# Neural-network predictions for real and hypothetical materials

When Sr3GdMg8 (space group R3m) is calculated with ML-DFT (r2SCAN), the maximum plasma frequency is 3.09 eV.
We ran ML-DFT (r2SCAN) on La2PdCu6Si (space group R-3m) and found that its maximum plasma frequency is 3.54 eV.
When Sr3Sc4NbIn2O5 (space group P-1) is calculated with ML-r²SCAN+rVV10, the maximum plasma frequency is 2.50 eV.
When Sc2Ni4Ga3 (space group Fmmm) is calculated with ML-DFT (r2SCAN), the maximum plasma frequency is 4.07 eV.